monoclinic CaB2S4 [P21/c, #14] by ML-HSE => estimated E_gap with SO coupling 3.84 eV
hexagonal SrLiAlSbP [P63/mmc, #194] by ML-r²SCAN+rVV10 and r²SCAN => hole polaron binding energy 19.3 meV
monoclinic C9H10O3 [P21, #4] by ML-r²SCAN => h⁺ polaron eff. mass 9.4 mₑ
cubic Sr3In2Ge3O12 [Ia-3d, #230], at T = 300 K by ML-r²SCAN => heat-capacity-weighted anharmonic phonon linewidth as a percentage of frequency 1.54